Machine-learning estimates, not calculations

Crystal; Theory; Remark; Work of separation [J/m²]
rhombohedral Y2C(10-14)/TiO2(100) [P42/mnm] junction; estimated r²SCAN+rVV10; this method failed a lab check: work of separation; 1.88
Im-3m Fe(111) on Pnma Ir2Si(001); estimated r²SCAN+rVV10; -; 4.07
interface between Sr(111) and Si-terminated Ti3SiC2(0001); estimated r²SCAN+rVV10; this method has passed no lab check, and failed one on pairs that react; 2.26
Cu3Au(111) on TiSi2(010) (C54 structure); estimated r²SCAN+rVV10; this method has passed no lab check, and failed one on pairs that react; 3.02